Estimated by a model fitted to DFT

When a hexagonal MoC(10-10)/rock-salt MgO(100) junction is calculated with surrogate r2SCAN+rVV10 (remark: this method failed a lab check: work of separation), the work of separation is 1.11 J/m².
When a rhombohedral SrSn2As2(0001)/zircon-type CaCrO4(101) junction is calculated with surrogate r2SCAN+rVV10 (remark: this method failed a lab check: work of separation), the work of separation is 0.33 J/m².
When Pt(111) on Mo2C(110) (ζ-Fe2N structure) is calculated with surrogate r2SCAN+rVV10 (remark: this method has passed no lab check, and failed one on pairs that react), the work of separation is 4.54 J/m².
When a bcc W(100)/fcc Cu(110) junction is calculated with surrogate r2SCAN+rVV10, the work of separation is 4.35 J/m².
When a CsCl-type ThTe(110)/AuCu3-type TmIn3(100) junction is calculated with surrogate r2SCAN+rVV10, the work of separation is 1.63 J/m².
We ran surrogate r2SCAN+rVV10 on an orthorhombic Ir2Si(001)/rhombohedral NaErS2(0001) junction (remark: this method failed a lab check: work of separation) and found that its work of separation is 0.67 J/m².
When an orthorhombic BaPd(010)/tetragonal MgF2(101) junction is calculated with surrogate r2SCAN+rVV10 (remark: this method failed a lab check: work of separation), the work of separation is 0.54 J/m².
We ran surrogate r2SCAN+rVV10 on a γ′-Cu3Al(100)/bcc V(110) junction and found that its work of separation is 4.01 J/m².
We ran surrogate r2SCAN+rVV10 on I41/a CaWO4(112) on C2/c Nb2O5(111) and found that its work of separation is 1.27 J/m².
We ran surrogate r2SCAN+rVV10 on P-3m1 Hf2N2S(0001) on P63mc ZnO(0001)A and found that its work of separation is 2.89 J/m².
We ran surrogate r2SCAN+rVV10 on a cubic TiN(100)/orthorhombic OsP2(010) junction (remark: this method failed a lab check: work of separation) and found that its work of separation is 1.67 J/m².
We ran surrogate r2SCAN+rVV10 on a hexagonal Hf(0001)/orthorhombic Ru2Si(010) junction and found that its work of separation is 5.15 J/m².
We ran surrogate r2SCAN+rVV10 on P-6m2 TaN(10-11) on P2/c GdTaO4(001) (remark: this method failed a lab check: work of separation) and found that its work of separation is 2.57 J/m².
When Pm-3m NiAl(110) on I-43d Cu15Si4(110) is calculated with surrogate r2SCAN+rVV10, the work of separation is 2.9 J/m².
We ran surrogate r2SCAN+rVV10 on a cubic NiMnSb(111)/tetragonal TiH2(101) junction and found that its work of separation is 2.33 J/m².
When a rock-salt PaN(111)/hexagonal SrPd5(0001) junction is calculated with surrogate r2SCAN+rVV10, the work of separation is 4.96 J/m².
We ran surrogate r2SCAN+rVV10 on an orthorhombic LaRh(010)/L12 NbIr3(110) junction and found that its work of separation is 3.81 J/m².
We ran surrogate r2SCAN+rVV10 on P4/mmm TiAl(110) on Cmcm ScSi(001) and found that its work of separation is 2.39 J/m².
We ran surrogate r2SCAN+rVV10 on MgB2(10−11) with a Li(110) overlayer (remark: this method has passed no lab check, and failed one on pairs that react) and found that its work of separation is 1.83 J/m².
When a hexagonal NdGa2(0001)/CsCl-type NdCd(110) junction is calculated with surrogate r2SCAN+rVV10, the work of separation is 2.22 J/m².
We ran surrogate r2SCAN+rVV10 on Pm-3m ScAl3(110) on P4/mbm V3B2(100) and found that its work of separation is 3.97 J/m².
We ran surrogate r2SCAN+rVV10 on Pm-3m CuAu3(111) on R-3 ZnPdF6(0001) (remark: this method failed a lab check: work of separation) and found that its work of separation is 1.37 J/m².
When an orthorhombic Y4C5(010)/cubic Ir(100) junction is calculated with surrogate r2SCAN+rVV10, the work of separation is 4.43 J/m².
When a monoclinic Pd7Se2(001)/tetragonal SnO2(100) junction is calculated with surrogate r2SCAN+rVV10 (remark: this method failed a lab check: work of separation), the work of separation is 0.88 J/m².
We ran surrogate r2SCAN+rVV10 on Mg(0001) on CaTiO3(100) (orthorhombic perovskite structure) (remark: this method failed a lab check: a work of adhesion's change between two substrates) and found that its work of separation is 0.92 J/m².
We ran surrogate r2SCAN+rVV10 on C2/m CuAl(001) on Pm-3m SrHg(100) and found that its work of separation is 2.19 J/m².
We ran surrogate r2SCAN+rVV10 on a rhombohedral HgIn(10-14)/pyrochlore Bi2Ir2O7(111) junction and found that its work of separation is 1.55 J/m².
We ran surrogate r2SCAN+rVV10 on an orthorhombic CaAg(111)/orthorhombic MoP2(111) junction and found that its work of separation is 2.07 J/m².
We ran surrogate r2SCAN+rVV10 on NbB(111) with a Ga(010) overlayer (remark: this method has passed no lab check, and failed one on pairs that react) and found that its work of separation is 2.92 J/m².
When a fcc Cu(100)/SiO2(110) [I-42d] junction is calculated with surrogate r2SCAN+rVV10 (remark: this method failed a lab check: work of separation), the work of separation is 1.47 J/m².
When P63/mcm Zr5Al3C(10-10) on F-43m InAs(100) is calculated with surrogate r2SCAN+rVV10 (remark: this method failed a lab check: work of separation), the work of separation is 2.28 J/m².
We ran surrogate r2SCAN+rVV10 on P4/nmm Ta2Se(001) on Fd-3m La2Sn2O7(100) (remark: this method failed a lab check: work of separation) and found that its work of separation is 0.46 J/m².